Surrogate-model predictions

| crystal | space group | system | theory | result |
|---|---|---|---|---|
| zircon-type ZrSiO₄ | - | Be_Si–V_Zr pair | ML-HSE | binding energy (positive if they attract) (Be_Si(0) + v_Zr(0) → Be_Si–v_Zr(0)) 1.81 eV |
| HfZrO₄ | Pc, monoclinic | La_Hf–Te_O pair, ordered arrangement of the alloy atoms | surrogate HSE | binding energy (positive if they attract) (between neutral defects) 1.64 eV |
| bixbyite In₂O₃ | - | Y_In–V_O pair | surrogate HSE | binding energy (positive if they attract) (Y_In(0) + v_O(+2) → Y_In–v_O(+2)) -0.14 eV |
| 2H-MoS2 | P63/mmc | Al on Mo's site next to Se on S's site | ML-estimated HSE | binding energy (positive if they attract) (Fermi level at the conduction band's bottom) -0.03 eV |
| beta-Ga₂O₃ | C2/m, monoclinic | C_O–Ge_Ga pair | estimated HSE | binding energy (positive if they attract) (Fermi level at the host's own trapped hole's level) -1.34 eV |
| CaF₂ | Fm3̄m, cubic | Ti_Ca–V_Ca pair | ML-HSE | binding energy (positive if they attract) (Ti_Ca(0) + v_Ca(-2) → Ti_Ca–v_Ca(-2)) 0.18 eV |
| monoclinic HfO₂ | - | In_Hf–Feᵢ pair | ML-predicted HSE | binding energy (positive if they attract) (In_Hf(-1) + Fe_i(+1) → In_Hf–Fe_i(0)) 0.49 eV |
| tetragonal SrTiO₃ | - | Sb_Ti–Si_O pair | ML-estimated HSE | binding energy (positive if they attract) (Sb_Ti(+1) + Si_O(0) → Sb_Ti–Si_O(+1)) 0.27 eV |
| wurtzite BeO | P63mc | Ge on Be's site next to La on Be's site | ML-estimated HSE | binding energy (positive if they attract) (between neutral defects) 1.23 eV |
| CuAu-I ordered InGaAs₂ | - | K_In–Sb_Ga pair, ordered arrangement of the alloy atoms | ML-predicted HSE | binding energy (positive if they attract) (K_In(-2) + Sb_Ga(+2) → K_In–Sb_Ga(0)) 0.93 eV |
| zircon-type HfSiO₄ | - | P_Hf–Zn_Si pair | ML-predicted HSE | binding energy (positive if they attract) (P_Hf(+1) + Zn_Si(-1) → P_Hf–Zn_Si(0)) 1.28 eV |
| w-AlN | - | Ge_Al–Mn_Al pair | ML-predicted HSE | binding energy (positive if they attract) (Ge_Al(+1) + Mn_Al(+1) → Ge_Al–Mn_Al(+2)) -0.46 eV |
| beta-Si₃N₄ | - | Ge_Si–Sn_Si pair | ML-predicted HSE | binding energy (positive if they attract) (Fermi level at mid-gap) -0.09 eV |
| alpha-Al₂O₃ | - | Ta_Al–Kᵢ pair | surrogate HSE | binding energy (positive if they attract) (Ta_Al(+1) + K_i(+1) → Ta_Al–K_i(+2)) -0.18 eV |
| diamond-cubic Ge | Fd-3m | interstitial F next to interstitial Mn | surrogate HSE | binding energy (positive if they attract) (F_i(-1) + Mn_i(+2) → F_i–Mn_i(+1)) 0.94 eV |
| zinc-blende GaAs | - | Ta_Ga–W_Ga pair | surrogate HSE | binding energy (positive if they attract) (Ta_Ga(+1) + W_Ga(+1) → Ta_Ga–W_Ga(+2)) 0.02 eV |